Approximate values from a learned model for materials that may not exist (not simulated directly)

Al6 Mg5 Zn4 Zr5 [P2_1/c], (001) face by ML-r2SCAN → WF 3.8 eV
Fe1 Ni1 Pr1 [Imma], (001) face by ML-r2SCAN → WF 3.0 eV